Estimated by a model fitted to DFT

Task: estimate the estimated r²SCAN+rVV10 result for fcc Co(100) deposited on orthorhombic TiSi(001).
Answer: work of separation 3.77 J/m²

Task: estimate the estimated r²SCAN+rVV10 result for rock-salt InTe(110) deposited on cubic TmMg(100).
Answer: work of separation 2.46 J/m²

Task: estimate the estimated r²SCAN+rVV10 result for Al(111) on LiYF4(101) (scheelite structure) (remark: this method failed a lab check: a work of adhesion's change between two substrates).
Answer: work of separation 0.39 J/m²

Task: estimate the estimated r²SCAN+rVV10 result for rhombohedral CdCN2(01-12) deposited on tetragonal Sr2ZnN2(001).
Answer: work of separation 0.67 J/m²

Task: estimate the estimated r²SCAN+rVV10 result for tetragonal CuInSe2(101) deposited on trirutile MgSb2O6(101).
Answer: work of separation 0.73 J/m²

Q: What does estimated r²SCAN+rVV10 give for I4/mmm MoSi2(110) on Fm-3m Pd(110)?
A: The work of separation is 4.32 J/m².

Task: estimate the estimated r²SCAN+rVV10 result for CaCu5-type YCo5(11-21) deposited on hexagonal NbB2(10-11).
Answer: work of separation 3.89 J/m²

Q: What does estimated r²SCAN+rVV10 give for a Re(0001) coating on fluorite-structured CoSi2(110) (remark: this method has passed no lab check, and failed one on pairs that react)?
A: The work of separation is 4.59 J/m².

Q: What does estimated r²SCAN+rVV10 give for orthorhombic ScGe(001) deposited on rhombohedral NaNO3(10-14) (remark: this method failed a lab check: work of separation)?
A: The work of separation is 1.02 J/m².

Q: What does estimated r²SCAN+rVV10 give for orthorhombic YGe(001) deposited on monoclinic Ta6S(100)?
A: The work of separation is 2.26 J/m².

Task: estimate the estimated r²SCAN+rVV10 result for tetragonal ZnGa2S4(100) deposited on rhombohedral RbSmO2(10-14).
Answer: work of separation 0.57 J/m²

Task: estimate the estimated r²SCAN+rVV10 result for cubic CoAl(111) deposited on rhombohedral Sb2TeSe2(0001) (remark: this method failed a lab check: work of separation).
Answer: work of separation 2.13 J/m²

Q: What does estimated r²SCAN+rVV10 give for β-Ta2N(0001) deposited on cubic TbHg(111)?
A: The work of separation is 3.66 J/m².

Q: What does estimated r²SCAN+rVV10 give for Pb(111) on HfO2(−111) (baddeleyite structure) (remark: this method failed a lab check: a work of adhesion's change between two substrates)?
A: The work of separation is 0.51 J/m².

Task: estimate the estimated r²SCAN+rVV10 result for cubic ThN(100) deposited on orthorhombic Ta5B6(010).
Answer: work of separation 3.24 J/m²

Task: estimate the estimated r²SCAN+rVV10 result for orthorhombic K2PtS2(011) deposited on orthorhombic LaOS(110).
Answer: work of separation 0.92 J/m²

Q: What does estimated r²SCAN+rVV10 give for L12 CuAu3(111) deposited on cubic NdB6(111)?
A: The work of separation is 2.13 J/m².

Q: What does estimated r²SCAN+rVV10 give for cubic ZrN(100) deposited on tetragonal Ba3SiO5(001) (remark: this method failed a lab check: work of separation)?
A: The work of separation is 1.15 J/m².

Task: estimate the estimated r²SCAN+rVV10 result for orthorhombic HfSi(001) deposited on tetragonal TaP(103).
Answer: work of separation 2.46 J/m²

Q: What does estimated r²SCAN+rVV10 give for cubic LaRu2(111) deposited on rhombohedral B13C2(01-15)?
A: The work of separation is 3.21 J/m².

Task: estimate the estimated r²SCAN+rVV10 result for P4/nmm PrOCl(001) on Pm-3m SrTiO3(110).
Answer: work of separation 0.72 J/m²

Task: estimate the estimated r²SCAN+rVV10 result for Pm-3m YbPd(110) on Pm-3m TiIr3(110).
Answer: work of separation 3.4 J/m²

Q: What does estimated r²SCAN+rVV10 give for C15 YRh2(110) deposited on cubic HfN(100)?
A: The work of separation is 3.16 J/m².

Task: estimate the estimated r²SCAN+rVV10 result for Pnma MgB4(100) on Fm-3m GeTe(111).
Answer: work of separation 0.98 J/m²

Q: What does estimated r²SCAN+rVV10 give for B2 TbMg(110) deposited on bcc Cs(110)?
A: The work of separation is 0.37 J/m².

Task: estimate the estimated r²SCAN+rVV10 result for fcc Pt(111) deposited on orthorhombic Pt2Ge3(100).
Answer: work of separation 3.66 J/m²

Q: What does estimated r²SCAN+rVV10 give for α-MoGe2(001) deposited on tetragonal TaTe4(100)?
A: The work of separation is 1.51 J/m².

Task: estimate the estimated r²SCAN+rVV10 result for hexagonal MoC(10-11) deposited on cubic TiNiSn(110) (remark: this method failed a lab check: work of separation).
Answer: work of separation 3.48 J/m²

Q: What does estimated r²SCAN+rVV10 give for pyrochlore Bi2Ru2O7(111) deposited on hexagonal MoTe2(0001) (remark: this method failed a lab check: work of separation)?
A: The work of separation is 0.59 J/m².

Task: estimate the estimated r²SCAN+rVV10 result for tetragonal TaO2(100) deposited on cubic YZn(100).
Answer: work of separation 2.03 J/m²

Q: What does estimated r²SCAN+rVV10 give for orthorhombic LaRh(010) deposited on tetragonal Ga2AsP(112) [zincblende (110)] (remark: this method failed a lab check: work of separation)?
A: The work of separation is 1.45 J/m².

Q: What does estimated r²SCAN+rVV10 give for tetragonal Nb3B2(100) deposited on cubic Mo3Si(100)?
A: The work of separation is 4.6 J/m².